Read every value below as a machine-learned estimate of what the stated method would give, not as a calculation or measurement. Some random noise has been added.

This section concerns a layer of Ir(001) on a substrate of corundum-type Al2O3(0001) with 11.9 atoms of C per square nanometre sandwiched between them (remark: this method failed a lab check: a work of adhesion's change between two substrates), whose work of separation (relaxed separated slabs minus the joined interface, per unit area, with the impurity on its preferred side) in ML-estimated r2SCAN+rVV10 is 1.0 J/m².
System: a vacancy whose nearest neighbours include one Be and two P in silicon; functional: ML-estimated HSE06; overall cluster binding energy (all species neutral, positive when more stable than the fully separated parts): 4.93 eV.
Result for the 1NN complex of the Mo interstitial with the Co interstitial in Si (Fd-3m), ML-estimated HSE06 level, pair dissociation energy (energy needed to split the neutral pair into isolated neutral defects): 1.3 eV.
Checked the ML-estimated r2SCAN bulk-to-interface transfer energy (dopant energy at the best interface site minus that in the semiconductor) for As at a site normally held by Si at the boundary between SiGe(110) and a film of Ir (remark: an idealized interface) and got about -1.0 eV.
The ML-estimated HSE06 functional places the defect-defect binding energy for the nearest-neighbour pair of substitutional Mn on the La site and a vacancy on the O sublattice in La2O3 (remark: all defects neutral) at 1.1 eV.
Based on ML-estimated r2SCAN, the work of separation (relaxed, with the impurity staying on whichever surface gives the lower energy) for In(101) bonded to WSi2(001) (molybdenum disilicide structure) with 9.7 atoms/nm² of N in between (remark: not checked against measurements) is estimated at about 0.35 J/m².
For the Pt(001)/corundum-type In2O3(0001) interface after the addition of N at an areal density of 2.5 nm^-2 (remark: not checked against measurements), the ML-estimated r2SCAN separation energy per unit area (after relaxation, impurity kept on the side that minimizes the energy) is about 0.8 J/m2.
Entry for the Cu interstitial trapped by the C4V complex in Si (remark: all defects neutral): ML-estimated HSE06 interstitial-to-cluster binding energy = about 2.7 eV.
The ML-estimated HSE06 functional places the incremental binding energy (separate cluster and interstitial minus the combined complex, all neutral) for silicon containing an extra W atom between lattice sites attached to a vacancy whose nearest neighbours include one In at about 2.28 eV.
ML-estimated HSE06 | Cr on the Sc sublattice with interstitial Co as its nearest neighbour in Sc2O3 (Ia-3) | neutral complex binding energy | 1.91 eV
